Learned estimates of DFT results for materials that may not exist (not simulated directly):

With ML-r2SCAN+rVV10, we obtain for C₁₀H₉Br₄N₃Pt (P2₁/m) a hole effective mass m_p* of 3.7 m₀.

With ML-r2SCAN+rVV10, we obtain for Fr2Tb2NpSe6 (C2/m) a hole effective mass m_p* of 4.2 m₀.

Calculations on Sr₂Y₂O₅ (Cmce) with ML-r²SCAN yield a hole effective mass m_p* of 2.00 m₀.

With ML-r²SCAN, we obtain for Li₄Sn₄(C₂O₄)₃F₆ (P-1) a hole effective mass m_p* of 2.60 m₀.

Calculations on Ga₂Si₂O₇ (I4/mmm) with ML-r²SCAN yield a hole effective mass m_p* of 3.22 m₀.

Calculations on KAg₂P₃F₁₈ (R-3m) with ML-r2SCAN+rVV10 yield a hole effective mass m_p* of 18.6 m₀.

With ML-r²SCAN, we obtain for KPtIO₆ (P312) a hole effective mass m_p* of 8.4 m₀.

Calculations on LuMo(PO₄)₃ (R3c) with ML-r²SCAN yield a hole effective mass m_p* of 7.9 m₀.

Calculations on Al9Ag3As4P2Se6 (P-4m2) with ML-HSE06 with spin-orbit coupling where it matters, averaged at 300 K, over all directions yield an average hole effective mass (HSE06) of 0.91 m₀.

With ML-r2SCAN+rVV10, we obtain for C4H24B2MgN4 (P21212) a hole effective mass m_p* of 7.4 m₀.

With ML-r2SCAN+U+rVV10, we obtain for TiBrCl (Pmn2₁) a hole effective mass m_p* of 12.4 m₀.

Calculations on CaZr(SbO4)2 (Pnma) with ML-r²SCAN yield a hole effective mass m_p* of 3.4 m₀.

Calculations on SrOsWO₆ (P312) with ML-r²SCAN yield a hole effective mass m_p* of 3.23 m₀.

With ML-r2SCAN+U, we obtain for Ni₂Mn₃W(PO₄)₆ (P1) a hole effective mass m_p* of 6.6 m₀.

Calculations on Sb₆H₆N₂OS₂ (P-1) with ML-r2SCAN+rVV10 yield a hole effective mass m_p* of 1.35 m₀.

With ML-r2SCAN+rVV10, we obtain for Zn₃H₈Br₁₀O₄ (P-1) a hole effective mass m_p* of 4.3 m₀.

With ML-r2SCAN+rVV10, we obtain for C₁₂H₁₂BrNO₅ (P1) a hole effective mass m_p* of 9.5 m₀.

Calculations on Ti₂O₃(SO₄) (C2/c) with ML-r2SCAN+rVV10 yield a hole effective mass m_p* of 4.5 m₀.

With ML-r2SCAN+rVV10, we obtain for BaLa2In2Te7 (R-3) a hole effective mass m_p* of 0.70 m₀.

With ML-r²SCAN, we obtain for Li₆Zn₉N₈ (Imm2) a hole effective mass m_p* of 0.90 m₀.

With ML-r2SCAN+rVV10, we obtain for C₁₆H₁₇NCr (P2₁/m) a hole effective mass m_p* of 20.4 m₀.

Calculations on Tl2CaMgBr6 (R-3) with ML-r2SCAN+rVV10 yield a hole effective mass m_p* of 1.89 m₀.

With ML-r²SCAN, we obtain for Ra₃Ga₂TiO₈ (P-3m1) a hole effective mass m_p* of 4.4 m₀.

With ML-r²SCAN, we obtain for Sr₂PtO₄ (Pbam) a hole effective mass m_p* of 1.92 m₀.